Estimates from a network trained on simulations for real and hypothetical materials.

According to ML-r2SCAN, a neutral Ba monovacancy in BaNb2O4 in Pbcn (barium chemical potential at its upper limit) has a formation energy of 3.2 eV.
At the ML-r2SCAN level, a neutral O vacancy in BrAlO2 in Cc (O-rich) shows a formation energy of 2.0 eV.
According to ML-r2SCAN, a neutral Pd vacancy in Al6Ga4Pd5 in P63/mmc (Pd-rich) has a formation energy of 1.9 eV.
At the ML-r2SCAN+rVV10 level, a neutral Hg vacancy in InAsHg in Pnma (Hg-rich) shows a formation energy of 0.6 eV.
According to ML-r2SCAN, a neutral In monovacancy in Cu6InAl in Pmm2 (indium chemical potential at its upper limit) has a formation energy of 1.3 eV.
According to ML-r2SCAN+rVV10, a neutral Te vacancy in Li4HfTe4 in P42/nmc (Te-rich) has a formation energy of 3.9 eV.
At the ML-r2SCAN+rVV10 level, a neutral C vacancy in C18H13N3 in P-1 (C-rich) shows a formation energy of 0.1 eV.
At the ML-r2SCAN+U level, a neutral O monovacancy in CuAu2InO6 in C2/c (oxygen chemical potential at its upper limit) shows a formation energy of 1.3 eV.